Compound	Symmetry	System	Functional	Remark	Result
bilayer MnI2	-	-	ML-r2SCAN+rVV10	this method failed a lab check	reversible work of separation per unit interface area 0.20 J/m2
CsPbF5	Immm	-	ML-DFT-r2SCAN	-	formation energy per atom -2.4 eV per atom
rock-salt PaN (111)/tetragonal InGaAs2 (100) [zincblende (110)] stack	-	-	ML-r2SCAN+rVV10 with HSE06 band edges	this method failed a lab check	n-type Schottky barrier height 0.0 eV
Zn2ScSbN4	Pm	-	ML-DFT-HSE06	-	predicted band-gap energy 1.8 eV
olivine Mn2GeS4(301) surface	-	from the bulk band edges	ML-DFT-HSE06	-	IP 6.2 eV
In0.5Al0.5Sb–Al0.5Ga0.5Sb heterointerface on a (001) GaSb substrate	-	-	ML-HSE06 + SOC	this method failed a lab check	band offset CBM(Al0.5Ga0.5Sb) − CBM(In0.5Al0.5Sb) 0.0 eV
Y5Au2In	I4/mcm	-	ML-DFT-r2SCAN	-	predicted band-gap energy 0.0 eV
Sc3Cu2Te3I6Br3	Pmmn	-	ML-DFT-r2SCAN	-	high-frequency dielectric constant ε_∞ (r2SCAN) 6.1
amorphous silicon yttrium aluminum oxide (Si0.46Y0.3Al0.24O1.73)	-	-	an ML model of a learned potential	-	density (d) 3.3 g/cm³
cubic TiPtSn (110)/hexagonal InN (10-10) interface	-	-	ML-r2SCAN+rVV10	this method failed a lab check	work of separation (WoS) 2.6 J/m2
SrGa4O7	P63/m	one strontium and one gallium atom with their lattice sites swapped, charge: 0	ML-DFT-r2SCAN	-	energy cost of swapping two nearby atoms 4.6 eV
InAs–MgSe0.8125Te0.1875 heterointerface on a (001) GaSb substrate	-	-	ML-HSE06 + SOC	this method failed a lab check	band offset CBM(MgSe0.8125Te0.1875) − CBM(InAs) 1.4 eV
amorphous Sb26Te68Se6	-	-	an ML model of a learned potential	-	density (d) 6.0 g/cm³
Al2B2Br3N2F3(110) surface	P2	-	ML-DFT-r2SCAN	-	surface energy γ 0.4 J/m2
rhombohedral HgIn (01-12)/cubic BAs (110) stack	-	-	ML-r2SCAN+rVV10 with HSE06 band edges	this method failed a lab check	n-type Schottky barrier height 1.5 eV
Rb6CdPb8	Pa-3	-	ML-r2SCAN+rVV10	-	G 6 GPa
amorphous lanthanum zirconium hafnium boron oxide (La0.49Zr0.21Hf0.16B0.14O1.685)	-	-	ML-r2SCAN+rVV10	a learned potential made the glass	Young's modulus (Y) 96 GPa
PbReO4F	P-1	-	ML-r2SCAN+rVV10	-	predicted band-gap energy 3.6 eV
amorphous Al66Zr14B12Si8 oxide	-	-	ML-DFT-r2SCAN	a learned potential made the glass	static relative permittivity 9
Y3SiTe2	Immm	(011) surface	ML-r2SCAN+rVV10	-	workfunction 3.1 eV
K2Sn2TaNpO10	Pna21	-	ML-GW (G0W0@r2SCAN)	-	predicted band-gap energy 2.8 eV
ZrTcMoC	Cmm2	-	ML-DFT-r2SCAN	-	bulk modulus B 240 GPa
Li4O(O2)	Pm	-	ML-DFT-r2SCAN	-	predicted band-gap energy 3.5 eV
amorphous Ge36Sb12Ga3Se49	-	-	ML-r2SCAN+rVV10	a learned potential made the glass	mass per unit volume 4.9 g/cm³